Estimates for ideal, clean interfaces

Mo(110) on top of rutile-type OsO2(101) was studied in estimated r2SCAN+rVV10 (remark: this method has passed no lab check, and failed one on pairs that react), where its interface separation energy equals 4.38 J/m^2.
Within estimated r2SCAN+rVV10, orthorhombic Si2CN4(100) with a cubic Cs2SnCl6(100) overlayer is found to have a work of separation per unit area of 0.21 J/m^2.
B2 ErMg(111) with a hexagonal YCu5(11-21) overlayer was studied in estimated r2SCAN+rVV10, where its work of separation per unit area equals 2.73 J/m^2.
Within estimated r2SCAN+rVV10, P6/mmm NbAu2(10-10) on P-31m Ta2N(0001) is found to have a work of separation per unit area of 5.48 J/m^2.
hexagonal Zr5Si3(10-11) with a trigonal Ta2C(10-10) overlayer was studied in estimated r2SCAN+rVV10, where its work of separation per unit area equals 4.46 J/m^2.
tetragonal BaS3(001) with a monoclinic TiS3(001) overlayer was studied in estimated r2SCAN+rVV10, where its work of separation per unit area equals 0.19 J/m^2.
P-3m1 Pr2O2S(01-11) on Pnma BaH2(100) was studied in estimated r2SCAN+rVV10, where its work of separation per unit area equals 0.94 J/m^2.
orthorhombic Bi2GeO5(100) with a fcc Al(110) overlayer was studied in estimated r2SCAN+rVV10 (remark: this method failed a lab check: work of separation), where its work of separation per unit area equals 2.39 J/m^2.
CuZn(110) on top of orthorhombic perovskite-type LaScO3(100) was studied in estimated r2SCAN+rVV10 (remark: this method failed a lab check: a work of adhesion's change between two substrates), where its interface separation energy equals 1.06 J/m^2.
orthorhombic SrZnO2(001) with an antifluorite Ir2P(111) overlayer was studied in estimated r2SCAN+rVV10 (remark: this method failed a lab check: work of separation), where its work of separation per unit area equals 1.61 J/m^2.
Within estimated r2SCAN+rVV10, P42/nmc ZrO2(100) on Pm-3m LaAlO3(110) is found to have a work of separation per unit area of 2.29 J/m^2.
Ir(111) on top of Al-terminated 211 MAX-type Ta2AlC(0001) was studied in estimated r2SCAN+rVV10 (remark: this method has passed no lab check, and failed one on pairs that react), where its interface separation energy equals 5.02 J/m^2.
half-Heusler HoAuSn(110) with a cubic Mg2Sn(110) overlayer was studied in estimated r2SCAN+rVV10, where its work of separation per unit area equals 1.99 J/m^2.
Within estimated r2SCAN+rVV10, tetragonal PbClF(001) with an orthorhombic PtGeSe(010) overlayer is found to have a work of separation per unit area of 0.46 J/m^2.
Pm-3m FeRh(110) on Fm-3m Pt(110) was studied in estimated r2SCAN+rVV10, where its work of separation per unit area equals 4.57 J/m^2.
Within estimated r2SCAN+rVV10, MAX-phase Ti2AlN(0001) with a cubic YMg(100) overlayer is found to have a work of separation per unit area of 2.96 J/m^2.
Within estimated r2SCAN+rVV10, Pm-3m YPt3(111) on Pnma K2SO4(100) (remark: this method failed a lab check: work of separation) is found to have a work of separation per unit area of 0.86 J/m^2.
Within estimated r2SCAN+rVV10, Cmcm ScGe2(021) on Fd-3m LiGa(111) is found to have a work of separation per unit area of 1.36 J/m^2.
rhombohedral AlF3(01-12) with a tetragonal Nb4N5(001) overlayer was studied in estimated r2SCAN+rVV10 (remark: this method failed a lab check: work of separation), where its work of separation per unit area equals 0.93 J/m^2.
trigonal MgBr2(0001) with a cubic Co2MnSi(111) overlayer was studied in estimated r2SCAN+rVV10 (remark: this method failed a lab check: work of separation), where its work of separation per unit area equals 0.46 J/m^2.
tetragonal Nb4N5(001) with a tetragonal Zr9S2(001) overlayer was studied in estimated r2SCAN+rVV10, where its work of separation per unit area equals 3.52 J/m^2.
Within estimated r2SCAN+rVV10, P4/nmm LaCuOS(102) on F-43m GaAs(110) is found to have a work of separation per unit area of 0.87 J/m^2.
γ-Li3PO4(100) with a monoclinic As2Te3(001) overlayer was studied in estimated r2SCAN+rVV10, where its work of separation per unit area equals 0.24 J/m^2.
hexagonal MoS2(0001) with a rhombohedral As(0001) overlayer was studied in estimated r2SCAN+rVV10 (remark: this method failed a lab check: work of separation), where its work of separation per unit area equals 0.33 J/m^2.